| compound | symmetry | theory | plasma frequency [eV] |
|---|---|---|---|
| Ti₈MnCo₅Mo₆ | Pmm2 | ML-r²SCAN | 2.84 |
| Cs₁₆Pd₆Pt₅ | Pm3̄m | ML-r²SCAN | 1.21 |